Output of a DFT surrogate for real and hypothetical materials.

monolayer GaTe on Sb(01-12); ML-r2SCAN+rVV10; work of separation without relaxation 0.3 J/m2
monolayer PbI$_2$/Ru(10$\bar{1}$0) interface; ML-r2SCAN+rVV10 with HSE06 band edges (remark: this method failed a lab check); E$_c$ − E$_F$ at the interface 0.2 eV
Ba$_2$B$_4$Se$_{13}$ (P2$_1$/c), H substituting for Se; ML-hybrid DFT (HSE06) (remark: further charges may be stable); (1-/0) CTL above the VBM 0.8 eV
SrSeO$_3$ (P2$_1$/m), T = 300 K; ML-DFT (r2SCAN); κ$_{lat}$ without phonon-isotope scattering 2.6 W/mK